Estimated by a model fitted to DFT

monoclinic HfO2, complex of Ta at a site normally held by Hf and one Cu atom in an interstitial position at nearest-neighbour separation by estimated HSE06 (remark: shallow levels aren't counted) → location of ε(-1/-2) above the valence band edge 5.43 eV